These calculated values have been blurred a little, so none is exact.

[approximate r²SCAN+rVV10 with HSE06 band edges] The electron barrier from the bottom layer into the top layer for the WTe2/MoxW1−xTe2 (x = 0.25) vdW heterojunction is 0.0 eV.
Applied to the BN/TeO2 vdW heterojunction, approximate r²SCAN+rVV10 with HSE06 band edges gives the electron barrier from the bottom layer into the top layer as about 1.7 eV.
For reference, the approximate r²SCAN+rVV10 with HSE06 band edges electron barrier from the bottom layer into the top layer for the Ca(OH)2/PtTeS vdW heterojunction (remark: unreliable, as it has next to no gap) is about 4.3 eV.
Approximate r²SCAN+rVV10 with HSE06 band edges | the PbO/CH vdW heterojunction | electron barrier from the bottom layer into the top layer | -0.3 eV
What does approximate r²SCAN+rVV10 with HSE06 band edges give for the electron barrier from the bottom layer into the top layer of MgI2 on HfNCl? 2.1 eV.
Question: For WTeSe on HfSe2, what is the electron barrier from the bottom layer into the top layer in approximate r²SCAN+rVV10 with HSE06 band edges? Answer: about 0.8 eV.
Estimated electron barrier from the bottom layer into the top layer for the HfSe2/MoSi2N4 vdW heterojunction (approximate r²SCAN+rVV10 with HSE06 band edges): about -1.1 eV.
With the approximate r²SCAN+rVV10 with HSE06 band edges functional, the electron barrier from the bottom layer into the top layer for the WSeS/WSe2 vdW heterojunction works out to -0.17 eV.
Method: approximate r²SCAN+rVV10 with HSE06 band edges; property: electron barrier from the bottom layer into the top layer; structure: the BN/WSi2N4 vdW heterojunction; value: 1.70 eV.
The approximate r²SCAN+rVV10 with HSE06 band edges functional places the electron barrier from the bottom layer into the top layer for the MgAl2Se4/Bi2Se3 vdW heterojunction (remark: unreliable, as it has next to no gap) at about 1.8 eV.
With exchange and correlation described by approximate r²SCAN+rVV10 with HSE06 band edges, the electron barrier from the bottom layer into the top layer for the PtSTe/MoxW1−xSe2 (x = 0.75) vdW heterojunction is about 0.09 eV.
Approximate r²SCAN+rVV10 with HSE06 band edges predicts the electron barrier from the bottom layer into the top layer for the WSTe/MoTeS vdW heterojunction (remark: unreliable, as it has next to no gap) to be about 1.63 eV.
